Estimated by a model fitted to DFT

[estimated HSE06] hexagonal La2O3 in P-3m1, C on La's site next to a vacancy of O: neutral binding energy = 1.9 eV
[ML-predicted HSE06] wurtzite GaN in P63mc, tantalum replacing a gallium atom beside an indium atom occupying a gallium site: charge-conserving binding energy for In_Ga(0) + Ta_Ga(+1) → In_Ga–Ta_Ga(+1) = 0.11 eV
[ML-predicted HSE06] diamond cubic Si in Fd-3m, Ni_i defect and the C interstitial on neighbouring sites: energy lowering upon pairing, C_i(-1) + Ni_i(0) → C_i–Ni_i(-1) = 0.92 eV
[ML-estimated HSE06] fluorite CeO2, single Ba atom replacing Ce directly beside one Se atom in place of a host O atom: fixed-charge binding energy (q = +2) = 1.92 eV
[ML-predicted HSE06] zinc-blende AlAs, C_As substitution next to a N_As substitution: binding energy in the neutral charge state = -0.18 eV
[ML-estimated HSE06] theta-Al2O3 in C2/m, Be on Al's site next to Ni on Al's site: binding energy when E_F lies at the conduction band's bottom = -0.78 eV
[surrogate HSE06] wurtzite BeO, Na_Be-V_Be pair: binding energy (positive if they attract) (Fermi level at the conduction band's bottom) = -0.83 eV
[estimated HSE06] zinc-blende InP, Ti in place of one In atom beside Ga on the In site: charge-conserving binding energy for Ga_In(0) + Ti_In(+1) → Ga_In–Ti_In(+1) = -0.02 eV
[estimated HSE06] fluorite CaF2, nearest-neighbour configuration of one Sn atom in place of a host Ca atom and Ti substituting for Ca: E_B (neutral) = 0.58 eV
[ML-HSE06] C in Fd-3m, N_C-Li_i pair: association energy for N_C(+1) + Li_i(+1) → N_C–Li_i(+2) = -0.99 eV
[ML-estimated HSE06] β-Si3N4, Ca substituting for Si paired with Nb at a site normally held by Si at nearest-neighbour distance: binding energy (positive if they attract) (Ca_Si(-2) + Nb_Si(+1) → Ca_Si–Nb_Si(-1)) = 1.56 eV
[estimated HSE06] monoclinic ZrO2, first-neighbour pair formed by the Se_O substitutional defect and a single P atom replacing O: stabilization energy of the pair in P_O(+1) + Se_O(0) → P_O–Se_O(+1) = 1.25 eV
[estimated HSE06] wurtzite AlN, Ti on the Al site next to a Mn interstitial: binding energy (positive if they attract) (Ti_Al(-1) + Mn_i(0) → Ti_Al–Mn_i(-1)) = 1.01 eV
[ML-predicted HSE06] HfSiO4 in I41/amd, Ga occupying one O site adjacent to the La-on-Hf substitution: energy lowering upon pairing, Ga_O(0) + La_Hf(-1) → Ga_O–La_Hf(-1) = 0.4 eV
[ML-HSE06] rutile TiO2 in P42/mnm, Si on the O site next to a Cu atom at an interstitial site: binding energy (positive if they attract) (Si_O(+4) + Cu_i(+1) → Si_O–Cu_i(+5)) = 0.43 eV
[ML-estimated HSE06] hexagonal BN, In substituting for B beside a Cd_B substitution: pair binding energy for a Fermi level at mid-gap = 0.01 eV